Estimated by a model fitted to DFT

compound	functional	separation work [J/m^2]
Pnnm NiSb$_{2}$(010)/Pnma Ru$_{4}$Si$_{3}$(001) interface	ML-estimated r²SCAN+rVV10	2.94